Estimated by a model fitted to DFT

Calculations on cubic Co (111) on cubic PrCd (111) with ML-predicted r²SCAN+rVV10 yield an ideal work of separation of 2.9 J/m^2.
With ML-predicted r²SCAN+rVV10, we obtain for I41/amd Sn(100) on P21/c As2S3(010) (remark: this method failed a lab check: work of separation) an ideal work of separation of 0.3 J/m^2.
With ML-predicted r²SCAN+rVV10, we obtain for Al(111) on NaTaO3(120) (orthorhombic perovskite structure) (remark: this method failed a lab check: a work of adhesion's change between two substrates) an ideal work of separation of 0.9 J/m^2.
Calculations on Zn (0001) in contact with Ta-terminated Ta₂B (001) with ML-predicted r²SCAN+rVV10 (remark: this method has passed no lab check, and failed one on pairs that react) yield an ideal work of separation of 3.1 J/m^2.
With ML-predicted r²SCAN+rVV10, we obtain for I4/mmm TiAl3(001) on P63/mmc Mg(0001) an ideal work of separation of 2.2 J/m^2.
With ML-predicted r²SCAN+rVV10, we obtain for tetragonal CuMnAs (100) on tetragonal Mo₃B₂ (110) an ideal work of separation of 3.7 J/m^2.
With ML-predicted r²SCAN+rVV10, we obtain for cubic PbTe (110) on tetragonal CdZnTe₂ (100) [zincblende (110)] an ideal work of separation of 0.7 J/m^2.
Calculations on orthorhombic Ru₅Si₃ (100) on cubic Ge (100) with ML-predicted r²SCAN+rVV10 (remark: this method failed a lab check: work of separation) yield an ideal work of separation of 3.7 J/m^2.
Calculations on cubic LuNiSb (110) on cubic LiI (100) with ML-predicted r²SCAN+rVV10 yield an ideal work of separation of 0.7 J/m^2.
With ML-predicted r²SCAN+rVV10, we obtain for tetragonal W₅Si₃ (110) on tetragonal Nb₄O₅ (100) an ideal work of separation of 3.8 J/m^2.
With ML-predicted r²SCAN+rVV10, we obtain for Cu(001) on Si-ended Mo3Si(110) (A15 structure) (remark: this method has passed no lab check, and failed one on pairs that react) an ideal work of separation of 3.4 J/m^2.
With ML-predicted r²SCAN+rVV10, we obtain for hexagonal Ti (0001) on orthorhombic LaYO₃ (110) (remark: this method failed a lab check: work of separation) an ideal work of separation of 2.2 J/m^2.